Zn3ScN3 (R3m) by ML-r²SCAN → average LTC at 300 K excluding isotope scattering, from r2SCAN Boltzmann transport calculations 5 W/m·K
monoclinic LiAg$_3$Ru$_2$O$_6$ (C2/m, #12), 300 K by ML-r²SCAN → lattice thermal conductivity without isotope scattering 9 W/m·K
orthorhombic Rb$_2$CaSbPO$_7$ (Imm2, #44), 300 K by ML-r²SCAN → lattice thermal conductivity without isotope scattering 1.4 W/m·K
triclinic RbAsO$_3$ (P$\bar{1}$, #2) by ML-r²SCAN → average LTC at 300 K excluding isotope scattering, from r2SCAN Boltzmann transport calculations 0.6 W/m·K
rhombohedral AgCuTb$_2$Te$_4$ (R3m, #160), temperature: 300 by ML-r²SCAN → average LTC at 300 K excluding isotope scattering, from r2SCAN Boltzmann transport calculations 1.2 W/m·K
monoclinic Ni$_2$Sc$_2$(In$_2$O$_5$)(InO$_3$)$_2$ (C2/c, #15), 300 K by ML-r²SCAN → lattice thermal conductivity without isotope scattering 11 W/m·K
TlAuHfS3 (Cmcm), at 300 K by ML-r²SCAN → lattice thermal conductivity without isotope scattering 1.2 W/m·K
Ga3O3N (Pnma), at 300 K by ML-r²SCAN → lattice thermal conductivity without isotope scattering 15 W/m·K
monoclinic Zn$_2$Cu$_3$Si$_2$O$_8$F$_2$ (P2$_1$/c, #14), 300 K by ML-r²SCAN → lattice thermal conductivity without isotope scattering 4 W/m·K
orthorhombic CaFe$_2$Se$_4$ (Pnma, #62), 300 K by ML-r²SCAN+U → lattice thermal conductivity without isotope scattering 1.4 W/m·K
triclinic K$_3$ZnCdSi$_2$GeAs$_5$ (P1, #1) by ML-r²SCAN+rVV10 → average LTC at 300 K excluding isotope scattering, from r2SCAN Boltzmann transport calculations 1.1 W/m·K
triclinic InAlIrO$_6$ (P$\bar{1}$, #2) by ML-r²SCAN → average LTC at 300 K excluding isotope scattering, from r2SCAN Boltzmann transport calculations 11 W/m·K
tetragonal SrMg$_5$As$_4$ (I4/mmm, #139), 300 K by ML-r²SCAN → lattice thermal conductivity without isotope scattering 1.8 W/m·K
Tl2CdSnSe2Te2 (C2) by ML-r²SCAN → average LTC at 300 K excluding isotope scattering, from r2SCAN Boltzmann transport calculations 0.32 W/m·K
hexagonal BaSb (P$\bar{6}$2m, #189), 300 K by ML-r²SCAN+rVV10 → lattice thermal conductivity without isotope scattering 2.1 W/m·K
tetragonal La$_2$SO$_6$ (I4$_1$/acd, #142) by ML-r²SCAN → average LTC at 300 K excluding isotope scattering, from r2SCAN Boltzmann transport calculations 5 W/m·K